Estimates, from a fitted model

Table. ML-estimated bulk modulus K [GPa].
Br4 Cr1 Sb1 Se1 | 16.7
Ga₀.₈₃Si₀.₁₇ | 65
TmV2BiSe8 | 42.4
YP2Pd5 | 150
Sn0.83In0.17Te | 37.8
CsPrAs4O12 | 53
Sr16Al13 | 30.6
In0.539Nb0.9Zr2.1Te4 | 61
Co1 O1 P1 Sc1 | 136
Br2 Mn1 O6 | 21.5
Rh₀.₂₅Ge₀.₇₅ | 125
LaFeAsO₀.₉₁F₀.₀₉ | 88
Ni₂Mo₃C₀.₃₄N₀.₆₆ | 343
Co1 Hf2 | 115
Be2 Se5 Sm2 | 66
RbF0.75Cl0.25 | 24.2
Nb1 O9 Rb1 Si3 | 68
As2 O14 V2 Yb2 Zn1 | 113
Ca2 F2 Mg1 O2 | 103
Mg3 Sn7 | 41.8
Fe2 O6 S1 | 93
Ag5 In10 Nb1 S20 | 52
Sr2CaCu2(BiSe4)2 | 44.5
Ag2 Ir1 S3 | 77
I4/mmm GaGe2 | 61
Li0.0006Mg0.96Cu0.0294Pb0.01CO3 | 112
Cs1 F6 H8 In1 N2 | 18.2
Cs1 I10 Sm3 | 13.9
C5 Sb6 (P3₂21, #154) | 32.2
Co1 La1 S3 | 77
Ge10 Mg8 Nd7 | 67
Cl2 O12 Rb3 Re1 | 17.6